## F3 Rb1 Sr1 (R3c, #161)
ML-r2SCAN results
hole mass: 12.6 m_e

## O8 V3 Zr1 (Pc, #7)
ML-r²SCAN+U results
hole mass: 6.5 m_e

## Cs1 Fe2 O9 Sc1 Zn4 (P6_3/mmc, #194)
ML-r²SCAN+U+rVV10 results
hole mass: 3.4 m_e

## F14 N4 O12 (P-1, #2)
ML-r²SCAN+rVV10 results
hole mass: 16.1 m_e